Calculated results with some random noise added

Calculations on substitutional C on the N sublattice next to Mg on the Al site in wurtzite AlN with approximate HSE06 (remark: C_N–Mg_Al(+5) can rearrange into a lower defect; C_N–Mg_Al(+5) may not be converged; C_N(+5) may not be converged) yield a binding energy (Fermi level at the valence band's top) of 3.01 eV.
With approximate HSE06, we obtain for C at a N site next to Si at a Ga site in wurtzite GaN in P63mc (remark: the host may rearrange around C_N(+3)) an equilibrium binding energy at the valence band's top of 0.07 eV.
Calculations on As on Si moving with a neighbouring V_Si in fluorite-type CoSi2 with approximate r2SCAN yield a migration energy (in all three dimensions) of 1.47 eV.
With approximate HSE06, we obtain for B on the Si sublattice with an interstitial Cr atom as its nearest neighbour in Si-I a neutral complex dissociation energy of 1.57 eV.
Calculations on Ge on C's site next to interstitial H in diamond with approximate HSE06 yield a binding energy at E_F = the conduction band's bottom of -0.45 eV.
With approximate HSE06, we obtain for the O vacancy paired with the O vacancy in m-ZrO2 a transition level above valence band (+3/+2) of 3.9 eV.
Calculations on Be substituting for Ga next to a Ga vacancy in zinc-blende GaSb with approximate HSE06 yield an equilibrium binding energy at the conduction band's bottom of -0.85 eV.
With approximate HSE06, we obtain for Li_int carrying total charge +1 in MgO in Fm-3m (rock-salt) a long-range migration barrier (in all three dimensions) of 1.19 eV.
With approximate r2SCAN, we obtain for vacancy-mediated B diffusion in Ge in Fd-3m (diamond-cubic, on Ge's site, paired with a vacancy of Ge, charge -1) (remark: At the lowest form or the saddle a carrier is only weakly bound, and spreads over much of the supercell) an activation energy for migration (in all three dimensions) of 2.7 eV.
Calculations on the nearest-neighbour configuration of one N atom in place of a host Se atom and Re at a site normally held by W in 2H-WSe2 in P63/mmc with approximate HSE06 (remark: the donor level of Re_W is probably too deep) yield a reaction energy gain for N_Se(-1) + Re_W(+1) → N_Se–Re_W(0) of 0.5 eV.
Calculations on interstitial Cr diffusion in Si3N4 in P63/m (β-phase, charge +1, unpaired electrons: 5) with approximate r2SCAN yield a migration barrier (along [0 0 1]) of 0.45 eV.
With approximate HSE06, we obtain for substitutional N on the O sublattice in anatase (TiO2) a ε(+5/-1) − E_V of 2.3 eV.